Rough figures, taken from calculations and perturbed at random

- diamond cubic Si in Fd-3m, 1NN complex of B on the Si sublattice with B on the Si sublattice: approximate HSE06 pair binding energy for a Fermi level at mid-gap -1.28 eV
- wurtzite GaN in P63mc, nearest-neighbor pair of Mg replacing a Ga atom and substitutional Ca on the Ga sublattice: approximate HSE06 transition level above valence band (-1/-2) 1.26 eV
- monoclinic ZrO2, complex of one Ca atom in place of a host Zr atom and Si on the Zr sublattice at nearest-neighbour separation: approximate HSE06 Fermi-level-dependent binding energy at mid-gap 0.97 eV
- 4H-SiC, Ga in interstitial configuration in the +1 charge state: approximate HSE06 migration barrier (within the (0 0 1) plane) 1.51 eV
- MgO in Fm-3m, N_O substitutional defect and Ti on the Mg sublattice on neighbouring sites: approximate HSE06 binding energy of the pair in charge state +2 0.58 eV
- 3C-GaP, Mg_Ga-H_i complex: approximate HSE06 binding energy (positive if they attract) (between neutral defects) 1.97 eV
- α-Al2O3, O atom at an interstitial site: approximate HSE06 transition level above valence band (0/-2) 4.27 eV
- HfZrO4 in Pc, Sc at a site normally held by Hf in the first coordination shell of the Ti_Hf substitutional defect, an ordered alloy: approximate HSE06 binding energy (positive if they attract) (Sc_Hf(-1) + Ti_Hf(-1) → Sc_Hf–Ti_Hf(-2)) 0.17 eV
- wurtzite AlN, substitutional O on the N site and a single C atom replacing N side by side: approximate HSE06 association energy for C_N(+1) + O_N(+1) → C_N–O_N(+2) -0.48 eV
- Si3N4 in P63/m, lithium migration by the interstitial mechanism, β-phase, charge +1: approximate HSE06 rate-limiting migration barrier (along [0 0 1]) 0.38 eV
- cubic diamond (C), V_C defect and substitutional Ge on the C site on neighbouring sites: approximate HSE06 transition level above valence band (+1/0) 0.32 eV
- cubic Sc2O3, 1NN complex of F at a site normally held by O with Zr on the Sc sublattice: approximate HSE06 E_C − ε(0/-1) 0.09 eV
- YF3 in Pnma, mobile interstitial Sn, q = 0, orthorhombic: approximate HSE06 rate-limiting migration barrier (along [0 1 0]) 1.09 eV
- Ga2O3 in C2/m, Ge migration by the interstitial mechanism, β-phase, charge +2: approximate HSE06 kinetic barrier to long-range diffusion (along [0 1 0]) 1.7 eV
- polar orthorhombic HfO2, La on Hf's site next to interstitial H: approximate HSE06 (remark: the host may rearrange around La_Hf–H_i(+2)) +2/+1 ionization level above the VBM 0.4 eV
- α-quartz SiO2 in P3221, complex of a C_Si substitution and interstitial K: approximate HSE06 charge-conserving binding energy for C_Si(0) + K_i(0) → C_Si–K_i(0) 2.19 eV
- InGaZnO4 in P2/m, Li on Zn's site next to interstitial H, an ordered alloy: approximate HSE06 transition level below conduction band (+1/0) 2.67 eV
- zinc-blende InP, nearest-neighbor pair of interstitial H and Cd substituting for In: approximate HSE06 energy released by the reaction Cd_In(-1) + H_i(+1) → Cd_In–H_i(0) 0.59 eV
- cubic In2O3, complex of Ga substituting for In and a Sn_In substitution: approximate HSE06 equilibrium binding energy at the host's own trapped hole's level -0.18 eV
- zinc-blende AlAs in F-43m, nearest-neighbor pair of the As vacancy and the Al vacancy: approximate HSE06 0/-2 level, VBM-referenced 1.23 eV
- ZrSiO4 in I41/amd, nearest-neighbour pair of the Y-on-Zr substitution and Al on the Si sublattice: approximate HSE06 (remark: the host may rearrange around Al_Si–Y_Zr(+1)) thermodynamic +1/0 level above the valence band 0.67 eV
- Si2N2O in Cmc21, nearest-neighbor pair of a vacancy on the O site and Al substituting for Si: approximate HSE06 binding energy, neutral complex from neutral partners 1.76 eV
- bixbyite Y2O3, hafnium on the yttrium site beside hafnium on the yttrium site: approximate HSE06 E(+2/+1) − E_VBM 5.03 eV
- ZB GaAs, O on the As sublattice with the V_As defect as its nearest neighbour: approximate HSE06 (remark: the host may rearrange around O_As–v_As(+2); O_As–v_As can rearrange into a lower defect; v_As can rearrange into a lower defect) complex binding energy for total charge +2 0.37 eV